ML estimates (not first-principles results):

crystal; space group; case; theory; swap energy ΔE_swap for two nearby atoms [eV]
monoclinic La₂Mo₄O₁₅; P2₁/c; single Mo ↔ La site swap, charge: 0; ML-r²SCAN; 5.33
LiTlS2; I-42d; Li and Tl on each other's sites, charge: 0; ML-r²SCAN; 0.86